| Compound | Symmetry | Functional | Remark | Result |
|---|---|---|---|---|
| zinc silicon arsenide (100) (I-42d)/strontium oxide (100) (Fm-3m) interface, coincidence cell 2 | - | ML-r²SCAN+rVV10 with HSE06 band edges | - | VBM of ZnSiAs₂ relative to SrO 1.64 eV |
| ScZn₅Mo₂NO₁₁ | P1, triclinic | ML-r2SCAN meta-GGA | - | static dielectric constant ε0 12.1 |
| AlAsP (P content 18.75%)/InGaP (In content 12.5%) heterojunction (substrate: GaAs(001)) | - | ML-HSE06 + SOC | this method failed a lab check | VBM of AlAs₀.₈₁₂₅P₀.₁₈₇₅ relative to In₀.₁₂₅Ga₀.₈₇₅P -0.31 eV |
| amorphous Si86Ti9Al5 oxynitride with 12% N | - | ML-r2SCAN meta-GGA | a learned potential made the glass | energy of formation per atom -2.67 eV atom⁻¹ |